Nd₂RhGe₂ (P4/mbm) | ML-r2SCAN meta-GGA | Drude plasma frequency 2.81 eV
Pd8Ga2Te (Immm) | ML-r2SCAN meta-GGA | Drude plasma frequency 4.25 eV
Cu6RuGa (Fmmm) | ML-r2SCAN meta-GGA | Drude plasma frequency 4.28 eV
Mg₂Y₆Ga (P4₂/mnm) | ML-r2SCAN meta-GGA | Drude plasma frequency 1.59 eV